* amorphous Sr62As38 oxide: ML-HSE (remark: a learned potential made the glass) predicted bandgap energy with band tails included 4.60 eV
* rhombohedral HgCo3Fe3In3Sr18 (R3m): ML-r²SCAN formation energy -0.02 eV/atom
* ErPt2In (C2/m), (20-3) surface: ML-RPBE ΔE_CO* (RPBE) -1.06 eV
* triclinic MoNdO4I (P-1), substitutional Mg impurity at the Nd site: ML-r²SCAN with HSE06 band edges (remark: further charges may be stable; 4f levels left out) acceptor ionization energy (0/-1) 0.80 eV
* rhombohedral Mg17Sr2(0001) (R-3m): ML-r²SCAN H adsorption energy (r2SCAN) -0.41 eV
* rhombohedral WScC2(11-23) (R-3m): ML-r²SCAN work function 3.72 eV
* P-3m1 PtSe2(0001) on P63/m Si3N4(10-10): ML-r²SCAN+rVV10 with HSE06 band edges (remark: this method failed a lab check) Schottky barrier Φ_n 4.34 eV
* film of Sc(0001) on baddeleyite-type ZrO2(001): ML-r²SCAN+rVV10 (remark: this method failed a lab check) interfacial cleavage energy 2.75 J/m2
* WNiAl (I4mm): ML-HSE predicted energy band gap 0.00 eV
* interface of InxGa1−xAs (x = 0.1875) with In0.25Al0.3125Ga0.4375As0.0625P0.9375, (001) orientation, at the in-plane lattice constant of AlP: ML-HSE06 + SOC (remark: this method failed a lab check) CBM of In0.25Al0.3125Ga0.4375As0.0625P0.9375 relative to In0.1875Ga0.8125As 0.10 eV
* monoclinic MgSiAsP (Cc), substitutional C impurity at the As site, in the growth that favours it most: ML-r²SCAN with HSE06 band edges (remark: further charges may be stable) formation energy ΔE_f with the Fermi level at the center of the bandgap 2.29 eV
* triclinic CoKBr3 (P1): ML-r²SCAN+U+rVV10 G-modulus 6.9 GPa
* cubic Zr4Li2C3N5 (Pm-3m): ML-r²SCAN α_V/3 at room temperature 9.3 ×10⁻⁶ K⁻¹
* amorphous Hf91Si9 oxynitride with 68% N: ML-r²SCAN+rVV10 (remark: a learned potential made the glass) elastic modulus (E) 170 GPa
* 1L MoSSe (S side down)/NbSe2 interface: ML-r²SCAN+rVV10 with HSE06 band edges (remark: this method failed a lab check) Schottky barrier Φ_n 1.18 eV
* tetragonal AlAg2BSe4(101) (I-4): ML-r²SCAN surface formation energy 0.31 J/m2
* interface of PbHfO3 with KNbO3, (001) orientation, at the in-plane lattice constant of KNbO3: an ML model of a dielectric-dependent hybrid + SOC (remark: this method failed a lab check) VBM of PbHfO3 relative to KNbO3 0.70 eV
* cubic Ag6Ni2B (Fm-3m): ML-r²SCAN (remark: without LO-TO splitting) top zone-centre optical mode 501 cm^-1
* InAs/In0.5Ga0.5Sb on GaSb(001): ML-HSE06 + SOC (remark: this method failed a lab check) VBM of InAs relative to In0.5Ga0.5Sb -0.74 eV
* TaTe5 (Cmcm): ML-GGA-PBEsol G-modulus 10.8 GPa
* orthorhombic VZn2N3 (Cmc2_1), substitutional Si impurity at the Zn site: an ML model of the study of a defect (r²SCAN, against HSE06's band edges) (remark: further charges may be stable) defect formation energy for a midgap Fermi level, minimized over the allowed atomic chemical potentials -0.15 eV
* BAs(001) covered by ScPd2Ga: ML-r²SCAN with HSE06 band edges (remark: this method failed a lab check) Schottky barrier Φ_n 1.19 eV
* triclinic MoTiMg2O6 (P1): ML-HSE predicted energy band gap 1.60 eV
* Ba2SrCa3O6 (P42/mcm), at 300 K: ML-r²SCAN lattice thermal conductivity κ_l in the absence of isotopic disorder 2.62 W/mK